Surrogate-model predictions

Within ML-HSE06, a complex of a P_Si substitution and a Cu atom at an interstitial site in α-quartz SiO2 is found to have a neutral complex dissociation energy of 3.88 eV.
Within ML-HSE06, Mg on Si's site next to Zr on Hf's site in HfSiO4 (space group I41/amd) is found to have an energy released by the reaction Mg_Si(+1) + Zr_Hf(0) → Mg_Si–Zr_Hf(+1) of 0.23 eV.
The C-on-Ge substitution paired with a single Cl atom replacing O at nearest-neighbour distance in rutile GeO2 was studied in surrogate HSE06, where its complex binding energy, C_Ge(0) + Cl_O(+1) + e⁻ → C_Ge–Cl_O(0) equals 1.22 eV.
Within estimated HSE06, As on the C site paired with a Br_C substitution in C (space group Fd-3m) is found to have a neutral complex dissociation energy of 3.15 eV.
Within estimated HSE06, phosphorus replacing a carbon atom paired with substitutional sulfur on the silicon sublattice in 4H-SiC (space group P63mc) is found to have a binding energy (positive if they attract) (between neutral defects) of 1.12 eV.
Within estimated HSE06, the 1NN complex of In substituting for Ge with one Cr atom in an interstitial position in diamond-cubic Ge (space group Fd-3m) is found to have a binding energy (positive if they attract) (In_Ge(-1) + Cr_i(+2) → In_Ge–Cr_i(+1)) of 0.82 eV.
A single Mn atom replacing Zr paired with Na substituting for Zr at nearest-neighbour distance in HfZrO4 (space group Pc) (an ordered alloy) was studied in surrogate HSE06, where its complex binding energy for total charge -4 equals -0.19 eV.
The nearest-neighbour configuration of one P atom in place of a host Ga atom and one Te atom in place of a host As atom in ZB GaAs was studied in surrogate HSE06, where its binding energy in the neutral charge state equals 0.62 eV.
A nearest-neighbor pair of a Be_i interstitial and a C_La substitution in hexagonal La2O3 (space group P-3m1) was studied in surrogate HSE06, where its binding energy (attraction positive) for C_La(-5) + Be_i(0) → C_La–Be_i(-5) equals 2.05 eV.
Within ML-predicted HSE06, the first-neighbour pair formed by the C_N substitutional defect and an extra Cr atom between lattice sites in bulk hexagonal BN is found to have a binding energy (positive if they attract) (C_N(0) + Cr_i(+1) → C_N–Cr_i(+1)) of 2.99 eV.
The Mg-on-Hf substitution directly beside Fe at a site normally held by Hf in polar orthorhombic HfO2 was studied in ML-HSE06, where its binding energy for all-neutral constituents equals 0.8 eV.
Within ML-predicted HSE06, a nearest-neighbor pair of iodine on the tellurium site and a bromine atom occupying a tellurium site in zinc-blende CdTe is found to have a pair binding energy for a Fermi level at the conduction band's bottom of -0.07 eV.
Be in place of one Zr atom next to a K atom occupying a Zr site in monoclinic ZrO2 (space group P21/c) was studied in ML-estimated HSE06, where its binding energy when E_F lies at the conduction band's bottom equals -0.13 eV.
B substituting for Ga paired with the Al-on-Ga substitution at nearest-neighbour distance in β-Ga2O3 was studied in ML-estimated HSE06, where its binding energy (positive if they attract) (Fermi level at mid-gap) equals 0.01 eV.
Within surrogate HSE06, the nearest-neighbour pair of Mg substituting for In and a single Fe atom replacing In in zinc-blende InP (space group F-43m) is found to have a binding energy with pair and constituents neutral of 0.22 eV.
Within ML-HSE06, the Y_Ga-N_i pair in wurtzite GaN is found to have a binding energy (positive if they attract) (Y_Ga(0) + N_i(0) → Y_Ga–N_i(0)) of 0.32 eV.
Within ML-predicted HSE06, the Mg_Ga substitutional defect paired with Ta on the Ga sublattice at nearest-neighbour distance in zinc-blende GaP (space group F-43m) is found to have a fixed-charge binding energy (q = 0) of 0.43 eV.
P at a site normally held by Ca next to the As_F substitutional defect in CaF2 (space group Fm-3m) was studied in ML-HSE06, where its defect-pair binding energy for As_F(+2) + P_Ca(+1) → As_F–P_Ca(+3) equals 2.62 eV.
In occupying one Ti site paired with Be substituting for Ti at nearest-neighbour distance in rutile TiO2 (space group P42/mnm) was studied in ML-HSE06, where its neutral-state association energy equals 0.63 eV.
The first-neighbour pair formed by one S atom in place of a host Se atom and C occupying one W site in 2H-WSe2 (space group P63/mmc) was studied in estimated HSE06, where its binding energy (positive if they attract) (C_W(0) + S_Se(0) → C_W–S_Se(0)) equals 0.03 eV.
Within ML-predicted HSE06, As on B's site next to La on B's site in zinc-blende BAs is found to have a binding energy with pair and constituents neutral of 0.08 eV.
The nearest-neighbour configuration of an interstitial H atom and one Ag atom in place of a host W atom in bulk 2H-WS2 was studied in ML-predicted HSE06, where its binding energy associated with Ag_W(-1) + H_i(+1) → Ag_W–H_i(0) equals 1.15 eV.
Substitutional carbon on the oxygen sublattice paired with an iron interstitial in α-Al2O3 was studied in ML-estimated HSE06, where its binding energy (positive if they attract) (C_O(-1) + Fe_i(+1) → C_O–Fe_i(0)) equals 2.34 eV.
P on the Ge site beside Ni on the Ge site in zinc-blende SiGe (an ordered alloy) was studied in ML-estimated HSE06, where its energy lowering upon pairing, Ni_Ge(-1) + P_Ge(+1) → Ni_Ge–P_Ge(0) equals 0.41 eV.